Crystal; Space group; Case; Functional; Surface energy [J/m2]
Ta2ReSi2; P4/mbm; (201) surface; ML-r²SCAN; 2.2
RaSm63; Fm-3m; (210) face; ML-r²SCAN; 1.0
Sc6Sb2SeGe6; P-31m; (0001) face; ML-r²SCAN; 0.4
Zr2GaSi3; Amm2; (113) face; ML-r²SCAN; 1.6
Ga21Si2As21; P1; (101) surface; ML-r²SCAN; 0.8
Fe12GaAl2; P312; (2-1-12) face; ML-r²SCAN; 2.3
Nb3Sb2Te5; I-43m; (411) face; ML-r2SCAN+rVV10; 1.2
Zr3Te8SiO32; C2; (110) face; ML-r²SCAN; 1.2